compound; theory; remark; formation energy per atom [eV atom⁻¹]
Te65Ge25Se10 glass; ML-r2SCAN+rVV10; a learned potential made the glass; 0.0